Machine-learning estimates, not calculations

Crystal & Theory & Remark & Result \\
\hline
Nb3Al2C(100)/trimolybdenum silicide (110) & ML-r2SCAN+rVV10 & - & interface separation energy 4.6 J m⁻² \\
trinickel boride (001)/calcium sulfide (100) & ML-r2SCAN+rVV10 & this method failed a lab check: work of separation & interface separation energy 1.7 J m⁻² \\
zinc fluoride (100)/RuGa2(111) & ML-r2SCAN+rVV10 & - & interface separation energy 0.7 J m⁻² \\
potassium antimonide (10-11)/Cs2HgO2(110) & ML-r2SCAN+rVV10 & - & interface separation energy 0.4 J m⁻² \\
Fm-3m Pt(100) on R-3m GaGeTe(0001) & ML-r2SCAN+rVV10 & this method failed a lab check: work of separation & interface separation energy 1.4 J m⁻² \\
ceria(110)/K2Pt(110) & ML-r2SCAN+rVV10 & - & interface separation energy 1.2 J m⁻² \\
iron diphosphide (010)/Cu2CdSnTe4(101) & ML-r2SCAN+rVV10 & - & interface separation energy 1.1 J m⁻² \\
P63/mmc Ru(10-11) on R-3m MoB2(10-11) & ML-r2SCAN+rVV10 & - & interface separation energy 5.5 J m⁻² \\
Zr5Al3C(10-11)/CaIn2P2(10-12) & ML-r2SCAN+rVV10 & this method failed a lab check: work of separation & interface separation energy 2.4 J m⁻² \\
NbIr3(110)/praseodymium scandate (100) & ML-r2SCAN+rVV10 & this method failed a lab check: work of separation & interface separation energy 2.5 J m⁻² \\
tantalum(110)/tin(100) & ML-r2SCAN+rVV10 & - & interface separation energy 3 J m⁻² \\
calcium hydride iodide (001)/bismuth oxychloride (001) & ML-r2SCAN+rVV10 & - & interface separation energy 0.3 J m⁻² \\
Ta4N5(001)/indium bismuthide (001) & ML-r2SCAN+rVV10 & - & interface separation energy 1 J m⁻² \\
tin(100)/Pd2Ge(11-21) & ML-r2SCAN+rVV10 & - & interface separation energy 1.7 J m⁻² \\
Nb6C5(110)/Ti5Se4(110) & ML-r2SCAN+rVV10 & - & interface separation energy 2 J m⁻² \\
osmium(0001)/sodium oxide (110) (antifluorite type) interface & ML-r2SCAN+rVV10 & this method failed a lab check: a work of adhesion's change between two substrates & work of interfacial separation per unit area 1.2 J m⁻² \\